ML-r2SCAN+rVV10 with HSE06 band edges gives Fm-3m CaO(100) on Cmcm Ta3N5(001) a ΔEv (CaO relative to Ta₃N₅) of -1.6 eV.
ML-r²SCAN gives Ta₈SbSe [Pmma] an intraband plasma energy at the r2SCAN level of 3.3 eV.
ML-r²SCAN predicts that La₂Mn₄CuRu₃N₃ [P4/mmm] has an ωp of 2.8 eV.
ML-r²SCAN gives intermetallic Sc₆Zn₅Sn [Cmmm] an ωp of 3.0 eV.
ML-r²SCAN gives Au2ZrAl [Fm-3m] a modulus of elasticity in shear of 21 GPa.
ML-r2SCAN+rVV10 predicts that GaPSeS₂O [P3̄] has a bulk modulus K of 22 GPa.
ML-HSE06 + spin-orbit coupling predicts that In₀.₅Al₀.₅As₀.₃₇₅Sb₀.₆₂₅/AlAsSb (Sb fraction 0.8125), coherently strained to (001)-oriented AlSb (remark: this method failed a lab check) has a ΔEc (AlAs₀.₁₈₇₅Sb₀.₈₁₂₅ relative to In₀.₅Al₀.₅As₀.₃₇₅Sb₀.₆₂₅) of 0.3 eV.
ML-r²SCAN predicts that 67.5TiO₂·25Bi₂O₃·7.5ZrO₂ glass (remark: a learned potential made the glass) has a low-frequency dielectric constant of 31.